Crystal; Symmetry; Theory; Mean linear thermal expansion at 300 K by r2SCAN [10⁻⁶/K]
FeGa2Zn; P4/mmm; ML-r2SCAN, quasi-harmonic to first order; 17.7